Predictions of a model fitted to DFT for real and hypothetical materials (not simulated directly)

Formula; Functional; Remark; Electron barrier [eV]
fluorite-type PrH2(111)/cubic BaSe(100) interface; ML-r2SCAN+rVV10 with HSE06 band edges; "this method failed a lab check; 4f levels left out"; 0.12
body-centered tetragonal In(101)/cubic GaSb(110) interface; ML-r2SCAN+rVV10 with HSE06 band edges; this method failed a lab check; 0.59